Estimates, from a fitted model

For each compound: ML-estimated formation enthalpy [eV atom⁻¹]; ML-estimated bulk modulus [GPa]; ML-estimated shear modulus [GPa]; ML-estimated Debye temperature [K]; ML-estimated linear thermal expansion coefficient [ppm/K]
KNi₃, 0.08 71 31.0 280 19
V3S5, -1.08 80 45.6 410 14
ZrMo3O8, -2.46 210 90 560 6.3
Nd6CdSe5O11, -2.61 90 38.9 300 12
Tb₆Ti₆Fe₂SiO₂₅, -3.35 170 70 490 7.3
Hg2Cl2O5, -0.21 27 10.5 160 37
K₃MoNO₃, -1.71 28 12.2 250 30
NGaO₄, -0.95 28 15.3 310 20